{"compound": "CaPt3Ga2", "space_group": "P6/mmm", "method": "ML-r2SCAN", "smallest principal Drude plasma energy ħω_p [eV]": 3.25}